{"formula": "Si-Ta-O-N glass (cation ratio Si:Ta = 78:22, N/(N+O) = 0.5)", "xc": "ML-r2SCAN", "remark": "a learned potential made the glass", "static dielectric constant": 9}
{"formula": "SiYNaOx glass (Si:Y:Na = 57:32:11)", "xc": "ML-r2SCAN", "remark": "a learned potential made the glass", "static dielectric constant": 9}
{"formula": "Ba–Ge–Te glass (28 at.% Ba, 35 at.% Ge and 37 at.% Te)", "xc": "ML-r2SCAN", "remark": "a learned potential made the glass", "static dielectric constant": 22}
{"formula": "amorphous Si40Zr30Hf24Ni6 oxide", "xc": "ML-r2SCAN", "remark": "a learned potential made the glass", "static dielectric constant": 12}
{"formula": "Hf-Sr-Sc-O-N glass (cation ratio Hf:Sr:Sc = 64:22:14, N/(N+O) = 0.8)", "xc": "ML-r2SCAN", "remark": "a learned potential made the glass", "static dielectric constant": 21}
{"formula": "Ga–As–S glass (24 at.% Ga, 27 at.% As and 49 at.% S)", "xc": "ML-r2SCAN", "remark": "a learned potential made the glass", "static dielectric constant": 11}
{"formula": "TaZrSiOx glass (Ta:Zr:Si = 69:22:9)", "xc": "ML-r2SCAN", "remark": "a learned potential made the glass", "static dielectric constant": 17}
{"formula": "amorphous C65Zr35 oxynitride with 37% N", "xc": "ML-r2SCAN", "remark": "a learned potential made the glass", "static dielectric constant": 14}
{"formula": "amorphous Ge25As21Se54", "xc": "ML-r2SCAN", "remark": "a learned potential made the glass", "static dielectric constant": 11}
{"formula": "Si-Hf-W-O-N glass (cation ratio Si:Hf:W = 48:32:20, N/(N+O) = 0.29)", "xc": "ML-r2SCAN", "remark": "a learned potential made the glass", "static dielectric constant": 11}
{"formula": "AlSrSiOx glass (Al:Sr:Si = 72:20:8)", "xc": "ML-r2SCAN", "remark": "a learned potential made the glass", "static dielectric constant": 9}
{"formula": "SiC glass (atomic ratio Si:C = 37:63, 2.440 g/cc)", "xc": "ML-r2SCAN", "remark": "a learned potential made the glass", "static dielectric constant": 13}
{"formula": "amorphous Al82Cu18 oxynitride with 78% N", "xc": "ML-r2SCAN", "remark": "a learned potential made the glass", "static dielectric constant": 11}
{"formula": "Zr-Si-O-N glass (cation ratio Zr:Si = 79:21, N/(N+O) = 0.32)", "xc": "ML-r2SCAN", "remark": "a learned potential made the glass", "static dielectric constant": 23}
{"formula": "amorphous As28Ge13Se49Te10", "xc": "ML-r2SCAN", "remark": "a learned potential made the glass", "static dielectric constant": 11}
{"formula": "amorphous Ge64In27Ga9 oxide", "xc": "ML-r2SCAN", "remark": "a learned potential made the glass", "static dielectric constant": 10}
{"formula": "amorphous Si76Lu24 oxynitride with 34% N", "xc": "ML-r2SCAN", "remark": "a learned potential made the glass", "static dielectric constant": 8}
{"formula": "tin aluminum oxide glass (Al/(Sn+Al) = 0.13)", "xc": "ML-r2SCAN", "remark": "a learned potential made the glass", "static dielectric constant": 14}
{"formula": "amorphous Ga23Se73Ti4", "xc": "ML-r2SCAN", "remark": "a learned potential made the glass", "static dielectric constant": 12}
{"formula": "amorphous Hf70Al16Co10Si4 oxide", "xc": "ML-r2SCAN", "remark": "a learned potential made the glass", "static dielectric constant": 17}
{"formula": "amorphous C50Hf28H16Ca6 at 2.181 g/cm³", "xc": "ML-r2SCAN", "remark": "a learned potential made the glass", "static dielectric constant": 15}
{"formula": "amorphous Al59Si35B6 oxynitride with 13% N", "xc": "ML-r2SCAN", "remark": "a learned potential made the glass", "static dielectric constant": 7.0}
{"formula": "Zr-Hf-La-O-N glass (cation ratio Zr:Hf:La = 44:42:14, N/(N+O) = 0.29)", "xc": "ML-r2SCAN", "remark": "a learned potential made the glass", "static dielectric constant": 25}
{"formula": "SiNaOx glass (Si:Na = 74:26)", "xc": "ML-r2SCAN", "remark": "a learned potential made the glass", "static dielectric constant": 5.1}